crystal & space group & system & functional & remark & result \\
\hline
AlP(110) [F-43m]/AlTaO4(010) [Pbcn] interface & - & - & ML-r2SCAN+rVV10 with HSE06 band edges & - & valence offset (film less substrate) 2.93 eV \\
rhombohedral Y2Mo3Po3O18 & R-3c, No. 167 & - & ML-r2SCAN+rVV10 & - & bulk modulus 60 GPa \\
orthorhombic Sc3Mg3Ir2Cu & Pmc21, No. 26 & - & ML-r2SCAN meta-GGA & - & formation energy -0.53 eV per atom \\
orthorhombic LaTh3B9O21(010) surface & Pca21, No. 29 & - & ML-RPBE & - & adsorption energy of CO by RPBE -0.37 eV \\
monoclinic YCo(BO3)2 & C2/c, No. 15 & cadmium substituting for boron, Δμ at the growth limit of lowest defect ΔHf & ML-r2SCAN with HSE06 band edges & further charges may be stable & formation energy with Fermi level in mid gap 3.89 eV \\
IrOF2 homobilayer & - & - & ML-r2SCAN+rVV10 & this method failed a lab check & work of separation 0.350 J/m² \\
monoclinic Tl3Sc2BiSe6 & C2/m, No. 12 & - & ML-r2SCAN+rVV10 & - & estimated band gap 0.68 eV \\
hexagonal DyTaY4(0001) surface & P6/mmm, No. 191 & - & ML-r2SCAN meta-GGA & - & work function 2.99 eV \\
triclinic Ga2Fe4Bi9Sb3O30 & P-1, No. 2 & tellurium substituting for antimony & ML-r2SCAN with HSE06 band edges & further charges may be stable & transition level above valence band (+1/0) 2.65 eV \\
orthorhombic ZnScCrS4 & Imma, No. 74 & - & ML-r2SCAN+U & without LO-TO splitting & highest zone-center phonon frequency 385 cm⁻¹ \\
ZrSeS4 homobilayer & - & - & ML-r2SCAN+rVV10 & this method failed a lab check & work of separation 0.260 J/m² \\
monoclinic NiN2Se2 & C2/m, No. 12 & - & an ML model of an optimally tuned hybrid with spin-orbit coupling & - & estimated band gap 1.12 eV \\